Surrogate-model predictions

When the Cl$_\text{i}$-Mo$_\text{C}$ complex in 4H-silicon carbide is calculated with ML-HSE06, the complex binding energy ((Mo$_\text{C}$-Cl$_\text{i}$)$^{0}$ formed from Mo$_\text{C}^{+}$ + Cl$_\text{i}^{-}$, positive = bound) is 1.39 eV. When the Mg$_\text{Hf}$-Fe$_\text{Hf}$ complex in monoclinic hafnium oxide is calculated with ML-predicted HSE06, the complex binding energy (Fermi energy at mid-gap, positive = bound) is -0.27 eV. When the Si$_\text{O}$-Fe$_\text{Ga}$ complex in beta-gallium oxide (space group C2/m) is calculated with ML-HSE06, the complex binding energy ((Fe$_\text{Ga}$-Si$_\text{O}$)$^{-}$ formed from Fe$_\text{Ga}^{0}$ + Si$_\text{O}^{-}$, positive = bound) is 0.5 eV. We ran ML-estimated HSE06 on the K$_\text{i}$-O$_\text{N}$ complex in alpha-gallium nitride and found that its complex binding energy ((O$_\text{N}$-K$_\text{i}$)$^{0}$ formed from O$_\text{N}^{+}$ + K$_\text{i}^{+}$ + 2 e⁻, positive = bound) is -0.16 eV. When the V$_\text{N}$-Mn$_\text{Al}$ complex in w-aluminum nitride is calculated with ML-estimated HSE06, the complex binding energy ((Mn$_\text{Al}$-V$_\text{N}$)$^{2+}$ formed from Mn$_\text{Al}^{+}$ + V$_\text{N}^{+}$, positive = bound) is 0.8 eV. When the Co$_\text{i}$-V$_\text{Si}$ complex in diamond cubic silicon is calculated with estimated HSE06, the complex binding energy ((V$_\text{Si}$-Co$_\text{i}$)$^{-}$ formed from V$_\text{Si}^{2-}$ + Co$_\text{i}^{+}$, positive = bound) is 2.04 eV.